{"compound": "Rh2O3", "space_group": "Pbcn", "system": "Cl on O's site", "method": "ML-DD-RSH-CAM", "remark": "further charges may be stable", "charge-state transition level (+/0) referenced to the VBM [eV]": 2.24}
{"compound": "monoclinic CdSiAsP", "space_group": "Cc, no. 9", "system": "Nb substituting for Si", "method": "ML-r2SCAN with HSE06 band edges", "remark": "further charges may be stable", "charge-state transition level (+/0) referenced to the VBM [eV]": 0.61}
{"compound": "hexagonal ordered Cd₀.₂Zn₀.₈S", "space_group": "P6₃mc, no. 186", "system": "S vacancy defect", "method": "ML-hybrid DFT (HSE06)", "remark": "further charges may be stable", "charge-state transition level (+/0) referenced to the VBM [eV]": 1.20}
{"compound": "SrSe", "space_group": "Fm-3m", "system": "F on Se's site", "method": "ML-r2SCAN+rVV10 with HSE06 band edges", "remark": "further charges may be stable", "charge-state transition level (+/0) referenced to the VBM [eV]": 2.92}
{"compound": "tetragonal InNaSe₂", "space_group": "I4̄2d, no. 122", "system": "Se on the In site", "method": "ML-hybrid DFT (HSE06)", "remark": "further charges may be stable", "charge-state transition level (+/0) referenced to the VBM [eV]": 0.93}
{"compound": "orthorhombic Bi₂MgBa₂", "space_group": "Cmc2₁, no. 36", "system": "Pr substituting for Ba", "method": "ML-r2SCAN+rVV10 with HSE06 band edges", "remark": "further charges may be stable; 4f levels left out", "charge-state transition level (+/0) referenced to the VBM [eV]": 0.96}
{"compound": "B4Te15As6", "space_group": "I-4", "system": "Br on Te's site", "method": "ML-r2SCAN with HSE06 band edges", "remark": "further charges may be stable", "charge-state transition level (+/0) referenced to the VBM [eV]": 0.79}
{"compound": "AgIn5S8", "space_group": "F-43m", "system": "Ge on In's site", "method": "ML-hybrid DFT (HSE06)", "remark": "further charges may be stable", "charge-state transition level (+/0) referenced to the VBM [eV]": 0.93}